Estimates for ideal, clean interfaces

- ThP(100) [Fm-3m]/CuAu3(110) [Pm-3m] stack: ML-predicted r2SCAN+rVV10 work of separation 2.1 J/m²